Estimated by a model fitted to DFT

tetragonal Ni2B(211)/rhombohedral RbDyO2(10-14) by ML-estimated r²SCAN+rVV10 (remark: this method failed a lab check: work of separation) → work of separation 1.25 J/m²